Task: estimate the ML-DFT (r2SCAN) result for Sr<sub>2</sub>Ag<sub>4</sub>GaGe<sub>3</sub> (P-4m2).
Answer: energy of the lowest plasmon mode 12.1 eV

Task: estimate the ML-DFT (r2SCAN) result for Y<sub>5</sub>Sc<sub>5</sub>Si<sub>8</sub> (P4/mmm).
Answer: V/N 20.8 Å^3/atom

Task: estimate the ML-DFT (r2SCAN) result for ScNi<sub>4</sub>PdGa<sub>2</sub> (P4/mmm).
Answer: hyperbolic window width 0.000 eV

Task: estimate the ML-DFT (r2SCAN) result for FeSnAsO<sub>6</sub> (P-31c).
Answer: hole effective mass in the ab plane 5.3 m₀

Q: What does ML-hybrid DFT (HSE06) give for Cu<sub>3</sub>ZrSe<sub>3</sub> (R-3)?
A: The predicted direct band gap is 1.01 eV.

Task: estimate the ML-r²SCAN + SOC result for wolframite-type gallium niobate.
Answer: coefficient α of the linear-in-k spin splitting in the conduction band 0.0000 eV Å

Task: estimate the ML-hybrid DFT (HSE06) result for La<sub>2</sub>AgCuS<sub>2</sub>F<sub>2</sub> (P-4m2).
Answer: optical refractive index 2.43

Task: estimate the ML-DFT (r2SCAN) result for CrMn<sub>2</sub>Ir<sub>5</sub> (Imm2).
Answer: optical reflectivity R at 550 nm 63.7 %